# Predictions of a model fitted to DFT for possibly hypothetical materials (not simulated directly)

an ML model of the study of adsorption in HSE06 (starting from r2SCAN's structures) gives the (201) facet of AcCoNi4 in Cmmm an E_ads of OH (HSE06) of -1.28 eV.
ML-DFT (r2SCAN) gives Mg2Ga2Se4S in P-3m1 a hole eff. mass of 1.70 m₀.
ML-DFT (r2SCAN) gives CaSiO3 in R3c an average linear thermal expansion coefficient at room temperature of 9.2 ×10⁻⁶ K⁻¹.
ML-r2SCAN with hybrid band edges predicts that amorphous Ga2Ti2O7 on Si (remark: a learned potential made the glass; this method failed a lab check) has a conduction band discontinuity (barrier for electrons) of 0.34 eV.
ML-r2SCAN with HSE06 band edges gives N on O's site in Bi3FeO6 in P-1 (remark: further charges may be stable) a (+1/0) donor level above the valence band of 0.68 eV.
ML-r2SCAN+rVV10 gives Fm-3m Na2Se(111) on top of R-3c Ti2O3(0001) (remark: this method failed a lab check) a W_sep of 1.13 J m-2.
ML-DFT (r2SCAN) gives a RuAl/CdZnTe2(110) stack an interfacial energy σ of 1.07 J m-2.
ML-DFT (r2SCAN) gives Mn5FeCo6 in Cmmm an unscreened plasma frequency of 3.45 eV.
an ML model of the study of a defect (r2SCAN+rVV10, against HSE06's band edges) gives a Mg atom occupying an In lattice site in ZnInAsSe in R3m (remark: further charges may be stable) a defect formation energy for a midgap Fermi level, minimized over the allowed atomic chemical potentials of 0.79 eV.
ML-r2SCAN+rVV10 with HSE06 band edges predicts that a Li atom occupying a Zn lattice site in MgZnSe2 in Pna21 (remark: further charges may be stable) has an acceptor ionization energy (0/-1) of 0.58 eV.
ML-r2SCAN+U and HSE06 predicts that Ni2In2O5 in P1 has an optical permittivity ε_opt of 4.43.
ML-r2SCAN+rVV10 predicts that P63mc GaN(10-10) on I-42d CuBSe2(101) (remark: this method failed a lab check) has a W_sep of 1.22 J m-2.
ML-HSE06 + SOC gives the InP0.875As0.125/AlSb0.25As0.75 heterojunction, pseudomorphic on InP(001) (remark: this method failed a lab check) a conduction band lineup (second layer measured from the first layer) of 0.49 eV.
ML-r2SCAN+rVV10 with HSE06 band edges predicts that the TaN(100)/1L-MoSSe (S side down) contact (remark: this method failed a lab check) has a φ_Bn of 0.42 eV.
ML-HSE06 + SOC gives Si0.90625Ge0.0625Sn0.03125/Hg0.3125Zn0.5625Mg0.125S0.3125Se0.6875 on Zn0.75Cd0.25Se(001) (remark: this method failed a lab check) a valence band lineup (first layer measured from the second layer) of 0.84 eV.
ML-DFT (r2SCAN) predicts that amorphous Nb54N30Cu11B5 (remark: a learned potential made the glass; the modulus is about 15% above a fully relaxed glass's) has a Young's modulus (Y) of 186 GPa.
ML-r2SCAN+rVV10 predicts that the (100) facet of InGaMg3 in P21/c has a surface formation energy of 0.71 J m-2.
ML-r2SCAN+rVV10 gives CrTaSe4 in P2/m a rigidity modulus of 22.3 GPa.
ML-DFT (r2SCAN) predicts that F2Ge in Pnma has a bulk elastic modulus of 13.6 GPa.
ML-RPBE predicts that the (211) facet of CuRu3 in Pm-3m has a *OH adsorption energy ΔE from RPBE of -0.15 eV.
ML-r2SCAN+rVV10 predicts that Fm-3m ThSe(100) on F-43m CdTe(100), fit 2 (remark: this method failed a lab check) has a W_sep of 0.90 J m-2.
ML-r2SCAN+rVV10 predicts that K3Al2Cu3Te4S2 in P21/c has a bulk elastic modulus of 29.4 GPa.
ML-hybrid DFT (HSE06) predicts that KGa3Te8Cl12 in P-1 has a predicted bandgap energy of 1.59 eV.
ML-DFT-PBEsol gives the (100) surface of SrGd2O4 in Fd-3m an ionisation energy of 4.11 eV.
ML-DD-RSH-CAM gives a native O interstitial in ZrO2 in P21/c (remark: further charges may be stable) a (+1/0) donor level above the valence band of 1.69 eV.
ML-DFT (r2SCAN) predicts that Ag3Ta3O6(BO3)2 in P1 has an electronic dielectric permittivity ε_el (r2SCAN meta-GGA) of 4.77.
ML-DFT (r2SCAN) predicts that an AuGa2/AlGaN2(0001) stack has an interfacial energy σ of 1.24 J m-2.
ML-r2SCAN+rVV10 gives a-Sn21.5Zn14.9Zr1.9O61.7 (remark: a learned potential made the glass) a Young's modulus (Y) of 119 GPa.
ML-rev-vdW-DF2 gives Li4RhIrPd8Ag6In12 in F-43m a ΔE_f of -0.36 eV/atom.
ML-DFT (r2SCAN) predicts that KLa2AuO4 in P-3m1 has an average lattice thermal conductivity κ_L at room temperature without isotope scattering (Boltzmann transport equation, r2SCAN) of 5.0 W/m·K.
ML-r2SCAN+rVV10 predicts that P-6m2 MoC(10-10) on top of P-3m1 Sc2C(10-10), lattice match 3 (remark: this method failed a lab check) has a W_sep of 3.56 J m-2.
ML-r2SCAN+rVV10 gives Fm-3m TiN(100) on top of P63/mmc Mg(0001) (remark: this method failed a lab check) a W_sep of 1.01 J m-2.